monoclinic Sc4CoNIr2 (P2/m, #10)
functional: ML-r2SCAN+rVV10
bulk modulus: 154 GPa

R-3m NaLuS2(10-14) on Fm-3m PbSe(100), fit 2
functional: ML-r2SCAN+rVV10
remark: this method failed a lab check
W_sep: 0.6 J/m²